Predictions of a model fitted to DFT for materials that may not exist (not calculations)

Ba3Si3Ni3Sn2 in P4/nmm, (001) surface / ML-r2SCAN+rVV10 / workfunction 1.7 eV